These notes report only estimates from a machine-learned model of what the named methods would give, not calculations or measurements. Some random noise has been added.

Entry for As on O's site next to vanadium on Mg's site in MgO (Fm-3m): estimated HSE binding energy of the complex (neutral pair from neutral constituents, positive means attraction) = 5.0 eV.
For H on N's site next to S on N's site in wurtzite GaN (P63mc), the pair binding energy (neutral defects, energy released on pairing) expected from estimated HSE is 1.7 eV.
For reference, the estimated HSE binding energy (drop in energy from two distant neutral defects to one neutral pair) for a single C atom replacing Mo directly beside an added O atom on top of the layer in monolayer MoTe2 is 2.0 eV.
[estimated HSE] The complex binding energy for neutral defects (isolated defects minus complex) for Br on O's site next to interstitial Sc in α-quartz SiO2 (P3221) is -1.2 eV.
With estimated HSE, the binding energy (positive if they attract) (between neutral defects) for the (C_{O}–Zr_{i}) defect complex in cubic scandia (Ia-3, No. 206) is 6.1 eV.
The estimated HSE number for the binding energy (positive if they attract) (between neutral defects) of Ti on Mg's site next to vanadium on Mg's site in MgO (Fm-3m) is 3.00 eV.
If you need the association energy (neutral pair from neutral constituents, energy released on pairing) for substitutional rhenium on the lanthanum site complexed with substitutional beryllium on the lanthanum site (Re_La–Be_La) in hexagonal La₂O₃, estimated HSE gives 0.7 eV.
